# Neural-network predictions

We ran ML-HSEsol on CuMg8In15Br32 (space group Cm) and found that its predicted band gap is 2.56 eV. When AlAs0.1875P0.8125/ZnS0.3125Se0.5Te0.1875 on Cd0.625Mg0.375S(110) is calculated with ML-HSE06 + SOC (remark: this method failed a lab check), the conduction band offset ΔEc (positive if lower in AlAs0.1875P0.8125) is 0.01 eV. We ran ML-DFT-HSE06 on CsBi2F7(100) (space group C2/c) (from the bulk band edges) and found that its ionization potential (IP) is 7.50 eV. When Y3Mo2IrC4(10-12) (space group P6_3/mmc) is calculated with ML-DFT-r2SCAN, the E_vac − EF is 3.37 eV. When the (001) surface of Zr4InN2 (space group Cmcm) is calculated with ML-DFT-PBEsol, the surface energy is 1.86 J/m². When Ba2BiCoO5 (space group P-1) is calculated with ML-DFT-HSE06, the predicted band gap is 2.79 eV. When ZnIn2GeAs4 (space group I-42m) is calculated with ML-DFT-r2SCAN, the electronic part of the relative permittivity at the r²SCAN level is 13.6. When CsBiCr2O8 (space group Pnna) is calculated with ML-DFT-r2SCAN, the formation energy per atom is -1.85 eV/atom. We ran ML-r2SCAN+rVV10 on glassy Ga0.13Hf0.09As0.37Te0.41 (remark: a learned potential made the glass) and found that its mass density is 5.68 g/cc. When a neutral Ba vacancy defect in Ba3Pt4P4 (space group Immm) (at the Ba-rich extreme) is calculated with ML-DFT-r2SCAN, the defect formation energy is 3.84 eV. When CH3N5OSc (space group Pbcm) is calculated with ML-r2SCAN+rVV10, the CBM effective mass is 5.2 m0. When ordered Cs2In1.5Al0.5SiP4 (space group I222) is calculated with ML-r2SCAN+rVV10, the CBM effective mass is 0.60 m0. When molybdenum disulfide monolayer on a cobalt disilicide (111) electrode is calculated with ML-r2SCAN+rVV10, the work per unit area to rigidly separate the interface is 0.37 J/m². We ran ML-HSE06 + SOC on the In0.125Al0.8125Ga0.0625Sb/In0.875Ga0.125P0.4375Sb0.5625 heterojunction, pseudomorphic on InP(001) (remark: this method failed a lab check) and found that its conduction band offset ΔEc (positive if lower in In0.125Al0.8125Ga0.0625Sb) is -0.47 eV. When glassy Hf0.76Sc0.14Sr0.1O1.83 is calculated with ML-r2SCAN with HSE06's shift (remark: a learned potential made the glass; this method failed a lab check), the predicted Eg (Tauc) is 5.52 eV. We ran ML-DFT-HSE06 on glassy Mg0.47Al0.32Ta0.21O1.475 (remark: a learned potential made the glass) and found that its predicted Eg including tail states is 5.08 eV. When Cd2OTe (space group I-42d) is calculated with ML-DFT-r2SCAN, the κL (avg., isotopically pure, 300 K, r2SCAN-BTE) is 2.49 W/m·K. We ran ML-r2SCAN with HSE06's shift on glassy silicon tantalum oxynitride (Ta/(Si+Ta) = 0.06, N/(N+O) = 0.22) (remark: a learned potential made the glass; this method failed a lab check) and found that its predicted Eg (Tauc) is 4.57 eV. When Sc12SiMo3C10 (space group Cm) is calculated with ML-DFT-r2SCAN, the shear elastic modulus is 81 GPa. We ran ML-r2SCAN+U and HSE06 on Sr2MnO3 (space group C2/c) and found that its high-frequency dielectric constant ε∞ is 3.73. When Y5Zn2Ga (space group I4/mcm) is calculated with ML-DFT-r2SCAN, the plasma frequency ωp is 1.90 eV. When Mg4InCuSiSe8 (space group R3) (at 300 K) is calculated with ML-DFT-r2SCAN, the κ_lat without phonon-isotope scattering is 2.53 W/m·K. When amorphous Hf60Ti30Mg10 oxide is calculated with ML-DFT-r2SCAN (remark: a learned potential made the glass), the ε(0) is 21.1. We ran ML-DFT-r2SCAN on ThPd2 (space group P63/mmc) and found that its shear elastic modulus is 32.0 GPa.